Estimates, from a fitted model

Product: Y2Ag6FeS4Se3
ML-estimated band gap: 1.12 eV
Product: Rb0.95K0.05PO3
ML-estimated band gap: 6.98 eV
Product: TiZnSeS2
ML-estimated band gap: 1.53 eV
Product: Cs3Bi0.98Sb1.02Br9
ML-estimated band gap: 2.24 eV